Machine-learning estimates, not calculations

monoclinic HfO2, Si_O-Li_i pair by ML-estimated HSE06 => pair binding energy at total charge +1 0.46 eV
3C-SiC, P at a site normally held by Si with the Cr_i defect as its nearest neighbour by ML-HSE06 => energy gain upon P_Si(+1) + Cr_i(+1) → P_Si–Cr_i(+2) -0.3 eV
m-ZrO2, P on O's site next to interstitial H by ML-predicted HSE06 => binding energy of the +6 complex -0.29 eV